Surrogate-model predictions

crystal & theory & remark & result \\
\hline
RuB$_2$(001)/TiB(210) junction & ML-predicted r2SCAN+rVV10 & - & interface separation energy 4.36 J/m2 \\
I-42d SiO2(110) on P21/c TaON(100) & ML-predicted r2SCAN+rVV10 & - & interface separation energy 2.84 J/m2 \\
film of Ba(110) on tetragonal zirconia-type ZrO$_2$(101) & ML-predicted r2SCAN+rVV10 & this method failed a lab check: a work of adhesion's change between two substrates & work of interfacial separation per unit area 0.96 J/m2 \\
Pnma PrScO3(001) on F-43m SiGe(110) & ML-predicted r2SCAN+rVV10 & - & interface separation energy 1.67 J/m2 \\
Hf$_3$Ge$_2$(110)/ScSe(100) junction & ML-predicted r2SCAN+rVV10 & - & interface separation energy 1.74 J/m2 \\
Cmcm HfSi2(010) on Fd-3m LaMg2(110) & ML-predicted r2SCAN+rVV10 & - & interface separation energy 2.48 J/m2 \\
Cu(100)/MgIn$_2$S$_4$(100) junction & ML-predicted r2SCAN+rVV10 & this method failed a lab check: work of separation & interface separation energy 1.43 J/m2 \\
I-4 Zr3Te(110) on P-6m2 MoP(0001) & ML-predicted r2SCAN+rVV10 & - & interface separation energy 4.9 J/m2 \\
NbGa$_3$(101)/LaZn$_5$(0001) junction & ML-predicted r2SCAN+rVV10 & - & interface separation energy 2.85 J/m2 \\
Fm-3m RbBr(100) on Pm-3m SrTiO3(100) & ML-predicted r2SCAN+rVV10 & - & interface separation energy 0.43 J/m2 \\
LaCuO$_3$(11$\bar{2}$0)/IrO$_2$(100) junction & ML-predicted r2SCAN+rVV10 & - & interface separation energy 3.29 J/m2 \\
C2/m TaAs2(10-1) on Cmcm Nb2B3(111) & ML-predicted r2SCAN+rVV10 & - & interface separation energy 1.9 J/m2 \\
Ca$_3$SnO(110)/Ca$_3$GeO(121) junction & ML-predicted r2SCAN+rVV10 & - & interface separation energy 2.1 J/m2 \\
ZnSiO$_3$(100)/GdGaO$_3$(110) junction & ML-predicted r2SCAN+rVV10 & - & interface separation energy 2 J/m2 \\
ZrC(100)/CoPt(001) junction & ML-predicted r2SCAN+rVV10 & - & interface separation energy 3.23 J/m2 \\
W$_5$Si$_3$(101)/ZnPtF$_6$(01$\bar{1}$2) junction & ML-predicted r2SCAN+rVV10 & this method failed a lab check: work of separation & interface separation energy 3.74 J/m2 \\
Pnma HfSi(110) on P-6m2 ZrTe(10-10) & ML-predicted r2SCAN+rVV10 & - & interface separation energy 0.98 J/m2 \\
YZn(100)/Dy(10$\bar{1}$0) junction & ML-predicted r2SCAN+rVV10 & - & interface separation energy 2.39 J/m2 \\
TaN(10$\bar{1}$0) [P$\bar{6}$m2]/TaO$_2$(100) junction & ML-predicted r2SCAN+rVV10 & - & interface separation energy 2.14 J/m2 \\
SrHg(110)/RuIn$_3$(101) junction & ML-predicted r2SCAN+rVV10 & this method failed a lab check: work of separation & interface separation energy 1.61 J/m2 \\
Pm-3m FeRh(110) on I41md NbP(101) & ML-predicted r2SCAN+rVV10 & - & interface separation energy 3.57 J/m2 \\
P21/c Pt5Se4(001) on Pbam Bi2Al4O9(010) & ML-predicted r2SCAN+rVV10 & this method failed a lab check: work of separation & interface separation energy 0.29 J/m2 \\
ScB$_{12}$(110)/Y$_2$MoO$_6$(010) junction & ML-predicted r2SCAN+rVV10 & this method failed a lab check: work of separation & interface separation energy 2.44 J/m2 \\
CuAl$_2$(101)/Al$_5$C$_3$N(0001) junction & ML-predicted r2SCAN+rVV10 & this method failed a lab check: work of separation & interface separation energy 1.17 J/m2 \\